Estimates, from a fitted model

ML-estimated energy gap [eV]
K$_{0.2}$Rb$_{2.8}$Cd$_2$O$_7$: 3.24
InAs$_{0.6}$Sb$_{2.4}$F$_{18}$: 5.84
CaGa$_2$Te$_4$: 1.01
KBaB$_5$S$_9$: 3.05
Al$_3$Se$_3$I: 2.52
Cu$_{1.9}$Bi$_{0.1}$O (Pn-3m): 2.22
Y$_2$F$_2$Sn: 0.67
Sb$_2$Te$_{2.81}$S$_{0.19}$: 0.36
Sr8.007Si0.0204Ge2.0226Bi7.949Se24: 0.71
Cu$_{0.17}$Sr$_{0.83}$WO$_4$: 2.89
AgTl$_{0.98}$Ga$_{0.02}$Se$_2$: 0.80
CeKS$_4$: 2.06
Si2.95Ge0.05N4: 5.25
Ba0.8Sr0.2AlSiH (P3m1): 0.65
Na$_6$S$_{11}$Ru$_3$W: 1.00
Mg$_3$Ge$_3$BAs$_7$: 1.32
Rb$_4$NaH$_3$Se$_4$O$_{16}$: 5.02
TlSe$_{0.4}$Te$_{0.6}$: 0.42
Ru$_{0.04}$Ti$_{0.96}$O$_2$ (Pbca): 3.11
TbZn$_3$As$_3$: 0.55
CeBr$_{2.4}$I$_{0.6}$: 3.51
Mn$_3$VCrCuO$_8$: 1.85
cesium hexafluoroscandate: 9.24
PH$_9$Pt$_{0.9}$Cd$_{0.1}$C$_3$Cl$_2$: 3.40
Cd$_2$As$_3$Au$_2$Cl$_3$: 1.84
Rb6AlAs3: 0.84
Ge$_{0.61}$TePb$_{0.39}$: 0.47
Zn$_2$AsN$_3$: 2.85
Si$_{0.96}$Ge$_{0.04}$: 1.07
HfO1.88Se0.12: 4.60
CdAl4Sb4Se: 1.63
In$_8$S$_{2.78}$Te$_{12.22}$ (C2/c): 1.10